Crystal  Space group  Functional  Result
Be2LaSi4  #71  ML-r2SCAN meta-GGA  R at λ = 550 nm 54.1 %
Sm2Ru3Cu9P7  P-6  ML-r2SCAN meta-GGA  unscreened Drude plasma energy 2.03 eV